Compound  Method  Remark  Unrelaxed work of adhesion [J/m^2]
Tc3Ru deposited on amorphous SiO2  ML-r2SCAN meta-GGA  a learned potential made the glass  1.2
crystalline Ru3Co deposited on amorphous ZrO2, with 4.5 O/nm² at the interface  ML-r2SCAN meta-GGA  a learned potential made the glass  1.9
crystalline Ni3Al deposited on amorphous ZrO2  ML-r2SCAN meta-GGA  a learned potential made the glass  1.8
Ta3Ga deposited on amorphous ZrO2  ML-r2SCAN meta-GGA  a learned potential made the glass  2.4
Sb3W deposited on amorphous HfSiO4  ML-r2SCAN meta-GGA  a learned potential made the glass  0.1
crystalline OsC on amorphous HfO2 with 4.5 O/nm² between them  ML-r2SCAN meta-GGA  a learned potential made the glass  2.8
MgRu on amorphous HfSiO4  ML-r2SCAN meta-GGA  a learned potential made the glass  1.5
Pb3Nb deposited on amorphous HfO2  ML-r2SCAN meta-GGA  a learned potential made the glass  0.3